Cs2Sb4S7 in P21/c, No. 14 was studied in ML-DFT-r2SCAN, where its r2SCAN-calculated ε_inf equals 6.64.

Within ML-DFT-r2SCAN, Ba6Si5N2 in Pmmn, No. 59 is found to have a formation energy per atom of -0.69 eV atom⁻¹.

Within ML-r2SCAN+rVV10 with HSE06 band edges, the hexagonal CdS(10-10)/tetragonal ZrO2(001) heterojunction is found to have a valence band offset ΔEv (positive if lower in ZrO2) of 2.26 eV.

Within ML-r2SCAN+rVV10 with HSE06 band edges, the P(010)/InGaP2(100) [zincblende (110)] heterojunction is found to have a valence band offset ΔEv (positive if lower in InGaP2) of 0.82 eV.

a-SiO2/(Ba,Ra)Ox/a-HfO2 (Ba:Ra = 75:25 in the interlayer) was studied in ML-DFT-r2SCAN (remark: a learned potential made the glass; this method failed a lab check; the HfO2 is largely crystalline), where its ΔVth equals -1.321 V.

BaCa2Sb2 in Amm2, No. 38 was studied in ML-DFT-HSE06, where its high-frequency dielectric constant ε∞ equals 7.84.

Sr0.5Pb0.5HfO3/NaSbO3 on BaHf0.75Ge0.25O3(001) was studied in an ML model of a dielectric-dependent hybrid with spin–orbit coupling (remark: this method failed a lab check), where its conduction band offset ΔEc (positive if lower in Sr0.5Pb0.5HfO3) equals -2.95 eV.

the In0.125Al0.875As0.25Sb0.75–InAs heterointerface, strained to In0.275Al0.725As (110) was studied in ML-HSE06 with spin–orbit coupling (remark: this method failed a lab check), where its conduction band offset ΔEc (positive if lower in In0.125Al0.875As0.25Sb0.75) equals -0.59 eV.

the Ba2CaWO6(001)/hexagonal Si3N4(10-10) heterojunction was studied in ML-r2SCAN+rVV10 with HSE06 band edges, where its valence band offset ΔEv (positive if lower in Si3N4) equals -1.53 eV.

Within ML-r2SCAN with HSE06 band edges, PdAs2 on c-BN(110) (remark: this method failed a lab check) is found to have an n-type Schottky barrier of 2.79 eV.

Within ML-DFT-r2SCAN, a (21-31) slab of MnTi3O6 in R3, No. 146 is found to have an E_vac − EF of 3.62 eV.

Sr2YCo2GaO7 in P-1, No. 2 was studied in ML-r2SCAN+U, where its modulus of rigidity equals 51 GPa.